Estimated by a model fitted to DFT

We ran estimated r²SCAN+rVV10 on P-31m Ta2N(0001) on Fm-3m ZrB12(111) and found that its separation work is 8.8 J/m^2.
We ran estimated r²SCAN+rVV10 on orthorhombic Pd₂B(010)/monoclinic Ni₃Sn₄(100) and found that its separation work is 2.82 J/m^2.
When orthorhombic CaSO₄(001)/tetragonal ZnF₂(100) is calculated with estimated r²SCAN+rVV10, the separation work is 0.71 J/m^2.
We ran estimated r²SCAN+rVV10 on α-Ga(111)/cubic LaSn₃(111) and found that its separation work is 1.35 J/m^2.
We ran estimated r²SCAN+rVV10 on rhombohedral ZnTiO₃(10-14)/monoclinic ZrS₃(001) and found that its separation work is 0.33 J/m^2.
When tetragonal Fe₂B(001)/rhombohedral Ge₄As₂Te₇(0001) is calculated with estimated r²SCAN+rVV10 (remark: this method failed a lab check: work of separation), the separation work is 1.5 J/m^2.
We ran estimated r²SCAN+rVV10 on Zr(0001) on SiC(10−10) (4H structure) (remark: this method failed its lab check) and found that its ideal work of separation (W_sep) is 4.24 J/m^2.
When hexagonal ZnO(11-20)/perovskite GdScO₃(001) is calculated with estimated r²SCAN+rVV10, the separation work is 1.79 J/m^2.
We ran estimated r²SCAN+rVV10 on Ca(001) on TaB(101) (CrB structure) (remark: this method has passed no lab check, and failed one on pairs that react) and found that its ideal work of separation (W_sep) is 2.25 J/m^2.
When cubic HfC(100)/hexagonal NbN(10-12) is calculated with estimated r²SCAN+rVV10, the separation work is 2.78 J/m^2.
We ran estimated r²SCAN+rVV10 on Pd(001) in contact with C-terminated ζ-Fe2N-structured W₂C(110) (remark: this method has passed no lab check, and failed one on pairs that react) and found that its ideal work of separation (W_sep) is 3.62 J/m^2.
We ran estimated r²SCAN+rVV10 on orthorhombic PtSi(101)/1T-PdTe₂(0001) and found that its separation work is 1.42 J/m^2.
We ran estimated r²SCAN+rVV10 on trigonal Ag₂F(01-11)/hexagonal Be(0001) and found that its separation work is 1.92 J/m^2.
When hexagonal MoSe₂(0001)/rhombohedral MgCO₃(10-14) is calculated with estimated r²SCAN+rVV10, the separation work is 0.29 J/m^2.
We ran estimated r²SCAN+rVV10 on hexagonal LaGa₂(10-12)/cubic Fe₃O₄(100) and found that its separation work is 1.72 J/m^2.
When orthorhombic HfSi₂(021)/cubic NiAl(110) is calculated with estimated r²SCAN+rVV10, the separation work is 2.81 J/m^2.